Task: estimate the ML-r²SCAN result for CuAl3O6 (Cm).
Answer: mh* 3.8 m_e

Q: What does ML-r²SCAN give for B2SeS2 (I41md)?
A: The mh* is 0.86 m_e.

Q: What does ML-r2SCAN+rVV10 give for rhombohedral Mg₂TeI₂ (R3̄m, No. 166)?
A: The mh* is 1.02 m_e.

Q: What does ML-r²SCAN give for AgHgP12Au3 (P-4)?
A: The mh* is 0.49 m_e.

Q: What does ML-r2SCAN+rVV10 give for monoclinic LiHoLuAgO₄ (P2/m, No. 10)?
A: The mh* is 2.15 m_e.

Q: What does ML-r2SCAN+U give for triclinic CsPuHCl₆ (P1, No. 1)?
A: The mh* is 11.1 m_e.

Q: What does ML-r²SCAN give for tetragonal SrGd₂PdO₅ (P4/mbm, No. 127)?
A: The mh* is 2.93 m_e.

Q: What does ML-r²SCAN give for tetragonal PdRuSbO₆ (P4₂nm, No. 102)?
A: The mh* is 3.9 m_e.